Estimated by a model fitted to DFT

## film of MgAl2O4(110) (Fd-3m) on TlBr(110) (Pm-3m)
ML-estimated r2SCAN+rVV10 results
work of separation: 0.7 J/m²

## film of HfTe2(0001) (P-3m1) on CeO2(111) (Fm-3m)
ML-estimated r2SCAN+rVV10 results
remark: this method failed a lab check: work of separation
work of separation: 0.5 J/m²

## I4/mcm Ta2Si(101) on Cmcm ScGe(010)
ML-estimated r2SCAN+rVV10 results
work of separation: 2.9 J/m²

## film of YNi2(111) (Fd-3m) on MnTiO3(0001) (R-3)
ML-estimated r2SCAN+rVV10 results
remark: this method failed a lab check: work of separation
work of separation: 3 J/m²

## film of LaRh(010) (Cmcm) on HfO2(100) (P42/nmc)
ML-estimated r2SCAN+rVV10 results
remark: this method failed a lab check: work of separation
work of separation: 1.3 J/m²

## film of RbSmS2(0001) (R-3m) on SnS2(0001) (P-3m1)
ML-estimated r2SCAN+rVV10 results
work of separation: 0.3 J/m²

## film of Mo2N(100) (I41/amd) on BaNb4O6(100) (P4/mmm)
ML-estimated r2SCAN+rVV10 results
work of separation: 4.5 J/m²

## film of Nb21S8(110) (I4/m) on ZrRu(110) (Pm-3m)
ML-estimated r2SCAN+rVV10 results
work of separation: 3.7 J/m²

## film of IrGe4(10-11) (P3121) on MoB(001) (I41/amd)
ML-estimated r2SCAN+rVV10 results
work of separation: 2.4 J/m²

## film of NbN(100) (Fm-3m) on Nb(111) (Im-3m)
ML-estimated r2SCAN+rVV10 results
work of separation: 2.9 J/m²

## P63/mmc Re(0001) on Fm-3m NaBr(100)
ML-estimated r2SCAN+rVV10 results
remark: this method failed a lab check: work of separation
work of separation: 0.5 J/m²

## film of Ta3B2(110) (P4/mbm) on Ti2AlN(0001) (P63/mmc)
ML-estimated r2SCAN+rVV10 results
work of separation: 5.3 J/m²